# Values estimated by a neural network for materials that may not exist (not first-principles results)

Calculations on amorphous SiO2/HfO2 with a mixed-oxide dipole layer (75% Ti, 25% U) with ML-DFT-r2SCAN (remark: a learned potential made the glass; this method failed a lab check; the HfO2 is largely crystalline) yield a threshold shift of -0.181 V. Calculations on amorphous SiO2/HfO2 with an oxide layer of 75% Ba and 25% Tc with ML-DFT-r2SCAN (remark: a learned potential made the glass; this method failed a lab check; the HfO2 is largely crystalline) yield a threshold shift of -1.055 V. With ML-DFT-r2SCAN, we obtain for amorphous SiO2/HfO2 with an oxide layer of 75% Ga and 25% Y (remark: a learned potential made the glass; this method failed a lab check; the HfO2 is largely crystalline) a threshold shift of -0.034 V. Calculations on amorphous SiO2/HfO2 with a mixed-oxide dipole layer (50% La, 50% Pm) with ML-DFT-r2SCAN (remark: a learned potential made the glass; this method failed a lab check; the HfO2 is largely crystalline) yield a threshold shift of -0.608 V.